Estimates, from a fitted model

# ML-estimated average volume per atom [Å³ per atom]; ML-estimated room-temperature thermal conductivity [W/(m K)]; ML-estimated enthalpy of formation [eV per atom]; ML-estimated Debye temperature [K]; ML-estimated melting point [kelvins]
Cs<sub>7</sub>S<sub>8</sub>V<sub>2</sub>IO<sub>32</sub>: 17.49 1.26 -1.92 237 840
Tb<sub>5</sub>H<sub>3</sub>O<sub>16</sub>: 11.26 3.15 -2.27 364 1200
LiGeAu<sub>3</sub>: 16.61 22.8 -0.27 160 900
Tl<sub>5</sub>Ag<sub>14</sub>Se<sub>10</sub>: 23.1 0.231 -0.20 132 900
CuSiH8O4Cl6 (P21/c): 14.05 1.62 -1.20 271 440
LiAlSb<sub>2</sub>O<sub>7</sub>: 10.66 5.4 -2.15 554 1600
CaSrCoTaO<sub>6</sub>: 11.75 2.58 -2.89 497 2300
Ca<sub>2</sub>Gd<sub>3</sub>Sb<sub>3</sub>O<sub>14</sub>: 13.01 2.07 -2.85 468 2000
BaMo3H7C3N3O3 (P21/c): 11.88 2.31 -0.74 294 810
MgRhPb: 19.31 24.7 -0.33 222 1100
Hf7Zr6Al16: 18.49 20.4 -0.52 375 1900
NaSc₃MnH₂O₇: 10.85 2.88 -2.82 532 1500
Y3Rh4Si12: 16.17 10.3 -0.73 453 1700
CuSiIr: 13.10 12.6 -0.41 312 1400
C<sub>18</sub>H<sub>18</sub>N<sub>8</sub>Zn: 10.52 3.71 0.05 302 540
Er<sub>2</sub>Ti<sub>4</sub>O<sub>11</sub>: 11.54 2.27 -3.51 525 2000
Tl<sub>2</sub>Re<sub>3</sub>S<sub>6</sub>: 21.5 2.22 -0.51 170 1200
MnNiRh<sub>3</sub>F<sub>15</sub>: 12.09 2.32 -1.98 326 880
Si<sub>7</sub>Ag<sub>2</sub>H<sub>4</sub>O<sub>6</sub>F: 14.49 2.12 -1.35 325 750
GaRu<sub>2</sub>: 13.79 14.4 -0.14 379 1700
Rb<sub>3</sub>Dy<sub>2</sub>CsSe<sub>5</sub>: 34.8 0.78 -1.76 168 1300
H<sub>8</sub>C<sub>2</sub>SeClN: 10.72 1.16 -0.25 256 370
YTeCl<sub>7</sub>: 29.9 0.76 -1.51 162 590
Ca<sub>5</sub>B<sub>3</sub>O<sub>9</sub>I: 13.95 2.34 -3.07 434 1700
RbTiMnF<sub>7</sub>: 14.69 1.27 -3.34 326 960
K<sub>0.08</sub>Cs<sub>0.92</sub>AgO: 26.7 0.85 -0.89 142 940
LaYErH<sub>5</sub>: 13.79 25.7 -0.72 366 1500
Sn<sub>3</sub>Ce<sub>5</sub>I: 30.8 0.97 -0.97 188 1800
KFeP<sub>2</sub>S<sub>7</sub> (P2<sub>1</sub>/c): 23.4 1.65 -0.65 233 890
CdFe<sub>2</sub>Se<sub>4</sub>: 23.4 2.83 -0.45 193 1100
Ag<sub>2</sub>Al<sub>2</sub>SeS<sub>3</sub>: 21.6 0.63 -0.87 251 1300
CaRhO<sub>2</sub>F<sub>4</sub>: 13.68 2.31 -2.15 284 810